1. TmAgW2O8 (C2/m): ML-HSE06 (remark: 4f levels left out) estimated electronic band gap 4.3 eV
2. AgRhTaO6 (P312): ML-HSE06 estimated electronic band gap 0.1 eV
3. B2(VO3)3·3H2O (R3c): ML-HSE06 estimated electronic band gap 3.0 eV
4. GdCuS2 (P2_1/c): ML-HSE06 estimated electronic band gap 2.1 eV
5. Hg3Ga2Se2I4 (C2/m): ML-HSEsol estimated electronic band gap 2.4 eV
6. Sr3Ag2Ge3PdO8 (Fm-3): ML-GW (G₀W₀@r2SCAN) estimated electronic band gap 2.0 eV
7. TlBa2ReN4 (P2_1/m): ML-HSE06 estimated electronic band gap 2.6 eV
8. ScHfS3 (P-6c2): ML-HSE06 estimated electronic band gap 0.0 eV
9. FeOsIn (I4/mmm): ML-HSE06 estimated electronic band gap 0.0 eV
10. Hf9Bi6Ir20S20 (P-3): ML-HSE06 estimated electronic band gap 0.2 eV
11. KNbS4 (P1): ML-HSE06 estimated electronic band gap 1.9 eV
12. LiMnB2O5 (P2_1/c): ML-HSE06 estimated electronic band gap 3.3 eV
13. C20H10N4O2 (P-1): ML-HSE06 estimated electronic band gap 2.2 eV
14. Ba3O4 (P2/m): ML-HSE06 estimated electronic band gap 3.6 eV
15. Y6GeTe5 (P-3m1): ML-HSE06 estimated electronic band gap 0.0 eV
16. Na5TbMo4O16 (P2/m): ML-HSE06 (remark: 4f levels left out) estimated electronic band gap 5.4 eV